{"formula": "CaZnO2", "sg": "P4/mmm", "case": "Li on Zn's site, in the growth that favours it most", "xc": "ML-r2SCAN with HSE06 band edges", "remark": "further charges may be stable", "defect formation energy E^f for a mid-gap Fermi level [eV]": -0.39}
{"formula": "BiLi₃O₃", "sg": "No. 14", "case": "V_O defect, in the growth that favours it most", "xc": "ML-r2SCAN with HSE06 band edges", "remark": "further charges may be stable", "defect formation energy E^f for a mid-gap Fermi level [eV]": 1.54}
{"formula": "BeTe (beryllium telluride)", "sg": "No. 136", "case": "Hᵢ defect", "xc": "an ML model of the study of a defect (r2SCAN, against HSE06's band edges)", "remark": "further charges may be stable", "ΔEf of the defect at midgap under optimal growth conditions for its formation [eV]": 1.51}
{"formula": "Y2O3", "sg": "Ia-3", "case": "K on Y's site, in the growth that favours it most", "xc": "ML-r2SCAN with HSE06 band edges", "remark": "further charges may be stable", "defect formation energy E^f for a mid-gap Fermi level [eV]": 0.93}
{"formula": "C₁₆H₁₆NO₂Ru", "sg": "No. 2", "case": "S_O defect, in the growth that favours it most", "xc": "ML-r2SCAN with HSE06 band edges", "remark": "further charges may be stable", "defect formation energy E^f for a mid-gap Fermi level [eV]": 0.53}
{"formula": "GaTaO4", "sg": "C2/m", "case": "interstitial Ga, in the growth that favours it most", "xc": "ML-r2SCAN with HSE06 band edges", "remark": "further charges may be stable", "defect formation energy E^f for a mid-gap Fermi level [eV]": 0.75}
{"formula": "Zn₃Mg₂SeS₄", "sg": "No. 119", "case": "Sb_S defect, in the growth that favours it most", "xc": "ML-r2SCAN with HSE06 band edges", "remark": "further charges may be stable", "defect formation energy E^f for a mid-gap Fermi level [eV]": 1.72}
{"formula": "CdBe2Se3", "sg": "Fdd2", "case": "As on Se's site, in the growth that favours it most", "xc": "ML-r2SCAN with HSE06 band edges", "remark": "further charges may be stable", "defect formation energy E^f for a mid-gap Fermi level [eV]": 0.41}
{"formula": "SrZnC₂S₆", "sg": "No. 26", "case": "Cl_S defect, in the growth that favours it most", "xc": "ML-r2SCAN with HSE06 band edges", "remark": "further charges may be stable", "defect formation energy E^f for a mid-gap Fermi level [eV]": 1.87}
{"formula": "MgAl₂O₄ (magnesium aluminum oxide)", "sg": "No. 227", "case": "Neᵢ defect", "xc": "an ML model of the study of a defect (r2SCAN, against HSE06's band edges)", "remark": "further charges may be stable", "ΔEf of the defect at midgap under optimal growth conditions for its formation [eV]": 3.83}
{"formula": "ZnBe₂Ca₆P₆", "sg": "No. 164", "case": "V_Ca defect, in the growth that favours it most", "xc": "ML-r2SCAN+rVV10 with HSE06 band edges", "remark": "further charges may be stable", "defect formation energy E^f for a mid-gap Fermi level [eV]": 1.59}
{"formula": "AlLa₃O₆", "sg": "No. 36", "case": "Er_Al defect, in the growth that favours it most", "xc": "ML-r2SCAN with HSE06 band edges", "remark": "further charges may be stable", "defect formation energy E^f for a mid-gap Fermi level [eV]": 1.01}
{"formula": "Cd2GeSiN4", "sg": "I-4", "case": "C on N's site, in the growth that favours it most", "xc": "ML-r2SCAN+rVV10 with HSE06 band edges", "remark": "further charges may be stable", "defect formation energy E^f for a mid-gap Fermi level [eV]": 3.22}
{"formula": "Ir2S3", "sg": "Pbcn", "case": "Ge on S's site, in the growth that favours it most", "xc": "ML-r2SCAN with HSE06 band edges", "remark": "further charges may be stable", "defect formation energy E^f for a mid-gap Fermi level [eV]": 1.84}
{"formula": "C₁₅H₉ClO", "sg": "No. 4", "case": "F_O defect, in the growth that favours it most", "xc": "ML-r2SCAN with HSE06 band edges", "remark": "further charges may be stable", "defect formation energy E^f for a mid-gap Fermi level [eV]": 1.53}
{"formula": "CaTe₂O₅", "sg": "No. 14", "case": "N_O defect, in the growth that favours it most", "xc": "ML-r2SCAN with HSE06 band edges", "remark": "further charges may be stable", "defect formation energy E^f for a mid-gap Fermi level [eV]": 3.21}
{"formula": "SbS₂", "sg": "No. 12", "case": "N_S defect", "xc": "an ML model of the study of a defect (r2SCAN+rVV10, against HSE06's band edges)", "remark": "further charges may be stable", "ΔEf of the defect at midgap under optimal growth conditions for its formation [eV]": 2.71}
{"formula": "Ga₃CuAs₂Te₂", "sg": "No. 115", "case": "N_Te defect, in the growth that favours it most", "xc": "ML-r2SCAN+rVV10 with HSE06 band edges", "remark": "further charges may be stable", "defect formation energy E^f for a mid-gap Fermi level [eV]": 2.06}
{"formula": "CdAg₂SiSe₃S", "sg": "No. 8", "case": "F_Se defect, in the growth that favours it most", "xc": "ML-r2SCAN+rVV10 with HSE06 band edges", "remark": "further charges may be stable", "defect formation energy E^f for a mid-gap Fermi level [eV]": 1.23}
{"formula": "ZrRaO₃", "sg": "No. 221", "case": "Zr_Ra defect, in the growth that favours it most", "xc": "ML-r2SCAN with HSE06 band edges", "remark": "further charges may be stable", "defect formation energy E^f for a mid-gap Fermi level [eV]": -0.84}
{"formula": "BaMo₂O₇ (barium dimolybdate)", "sg": "No. 123", "case": "vanadium on the Mo site, in the growth that favours it most", "xc": "ML-r2SCAN with HSE06 band edges", "remark": "further charges may be stable", "defect formation energy E^f for a mid-gap Fermi level [eV]": 1.42}
{"formula": "La2TiS5", "sg": "Cm", "case": "S vacancy, in the growth that favours it most", "xc": "ML-r2SCAN with HSE06 band edges", "remark": "further charges may be stable", "defect formation energy E^f for a mid-gap Fermi level [eV]": -0.37}
{"formula": "LaTlTe₂", "sg": "No. 225", "case": "Sn_Tl defect, in the growth that favours it most", "xc": "ML-r2SCAN+rVV10 with HSE06 band edges", "remark": "further charges may be stable", "defect formation energy E^f for a mid-gap Fermi level [eV]": 0.62}
{"formula": "Sc2S3", "sg": "Fddd", "case": "Sc vacancy, in the growth that favours it most", "xc": "ML-r2SCAN+rVV10 with HSE06 band edges", "remark": "further charges may be stable", "defect formation energy E^f for a mid-gap Fermi level [eV]": 2.27}
{"formula": "Ni₃Ta₂S₈", "sg": "No. 55", "case": "Hᵢ defect, in the growth that favours it most", "xc": "ML-r2SCAN with HSE06 band edges", "remark": "further charges may be stable", "defect formation energy E^f for a mid-gap Fermi level [eV]": 0.81}
{"formula": "Cd₃MgO₄", "sg": "No. 215", "case": "F_O defect, in the growth that favours it most", "xc": "ML-r2SCAN with HSE06 band edges", "remark": "further charges may be stable", "defect formation energy E^f for a mid-gap Fermi level [eV]": -0.94}
{"formula": "SnBe₂SiN₄", "sg": "No. 82", "case": "Be_Si defect, in the growth that favours it most", "xc": "ML-r2SCAN with HSE06 band edges", "remark": "further charges may be stable", "defect formation energy E^f for a mid-gap Fermi level [eV]": 2.27}
{"formula": "C₁₁H₇N₅", "sg": "No. 9", "case": "Al_C defect", "xc": "an ML model of the study of a defect (r2SCAN, against HSE06's band edges, with one trapped carrier's self-interaction removed)", "remark": "further charges may be stable", "ΔEf of the defect at midgap under optimal growth conditions for its formation [eV]": 4.50}
{"formula": "Sr₂TiO₄ (distrontium titanate)", "sg": "No. 55", "case": "V_Sr defect, in the growth that favours it most", "xc": "ML-r2SCAN with HSE06 band edges", "remark": "further charges may be stable", "defect formation energy E^f for a mid-gap Fermi level [eV]": 0.23}
{"formula": "Er(SeS3)(SH)", "sg": "P-1", "case": "Mg on Er's site, in the growth that favours it most", "xc": "ML-r2SCAN with HSE06 band edges", "remark": "further charges may be stable", "defect formation energy E^f for a mid-gap Fermi level [eV]": 0.69}
{"formula": "UTl₃KO₅", "sg": "No. 8", "case": "I_O defect", "xc": "an ML model of the study of a defect (r2SCAN, against HSE06's band edges)", "remark": "further charges may be stable", "ΔEf of the defect at midgap under optimal growth conditions for its formation [eV]": 1.91}
{"formula": "Th₂MgCaO₆", "sg": "No. 15", "case": "Th_Mg defect, in the growth that favours it most", "xc": "ML-r2SCAN with HSE06 band edges", "remark": "further charges may be stable", "defect formation energy E^f for a mid-gap Fermi level [eV]": -1.10}